Estimates, from a fitted model

For each compound: ML-estimated optical dielectric constant; ML-estimated highest phonon frequency [THz]
Sc2Al3In3O12: 3.60 22.7
Sc0.11Ga0.89N: 5.1 21.7
CrBr3O9: 4.15 28.8
KCa2Cr5S10: 6.9 11.8
IrF4 (iridium(IV) fluoride): 3.75 20.4
In2CuS4: 7.8 10.4
Cs8Si2Bi2Se11: 4.66 13.1
TmPtO3: 7.0 19.9
Fe2O2.5S0.5: 5.01 23.4
Rb4Ni2O5: 3.49 20.8
Sr5Sn2P6 (#55): 8.8 9.83
ScFe4P12: 20.4 15.2
MgSnAs2: 9.4 8.99
Sn2Bi2Te4S: 30.5 5.90
MnRh2Se4: 14.4 7.58
Sr8YSi6Cl3O26: 2.78 31.6
YbCBr3Cl4: 3.15 28.3
Ge0.57Pb0.43S: 10.3 9.93
NaSr4(BSb2)3 (Im-3m): 8.7 23.2
MgIn2Te2Se2: 6.7 8.32
Al0.95In0.05N: 4.27 23.4
InCl3: 3.16 9.25
KGaW4O14: 4.14 31.6
Nd2Zr3Se9: 9.7 7.37
YbO2 (ytterbium dioxide): 4.48 19.0
Cu0.05Ag0.95Cl: 3.93 4.44
PO2: 2.61 40.1
Nd2W4O11 (#15): 5.8 23.8
Tl2MnSe2: 9.2 5.75
CdH2: 5.2 42.2
SrLu2Si3O10: 2.96 32.1
OsBr4: 6.2 8.64